I-42d CuBSe2(110) on P6/mmm LaCu2(0001) | ML-r²SCAN+rVV10 (remark: this method failed a lab check) | work of separation: 1.7 J/m²
cubic LuMg(111)/tetragonal BaWO4(101) stack | ML-r²SCAN+rVV10 (remark: this method failed a lab check) | work of separation: 1.2 J/m²
cubic Na2S(111)/orthorhombic perovskite BaTiO3(010) stack | ML-r²SCAN+rVV10 (remark: this method failed a lab check) | work of separation: 0.5 J/m²
tetragonal InGaP2(100) [zincblende (110)]/orthorhombic AlGaN2(010) [wurtzite (10-10)] stack, lattice match 3 | ML-r²SCAN+rVV10 (remark: this method failed a lab check) | work of separation: 1.6 J/m²